Properties predicted by machine learning.

crystal  space group  system  method  remark  result
MgP8Te  P21/m  Te vacancy, in the growth that favours it most  ML-r²SCAN with HSE06 band edges  further charges may be stable  formation energy with Fermi level in mid gap 1.19 eV
hexagonal MgTe(112̄0) grown on TiO₂(100) (P4₂/mnm), coincidence cell 2  -  -  ML-r²SCAN+rVV10 with HSE06 band edges  -  valence offset (film less substrate) 2.34 eV
triclinic ordered Ga₁.₇₅Al₀.₂₅Se₅  P1̄  at 300 K  ML-r²SCAN  -  isotopically pure lattice thermal conductivity 1.53 W/(m K)
a-(Ta₂O₅)₀.₃₇(ZnO)₀.₂₆(GeO₂)₀.₂₁₉(TiO₂)₀.₁₅₁  -  -  ML-r²SCAN  a learned potential made the glass  static dielectric constant 16.5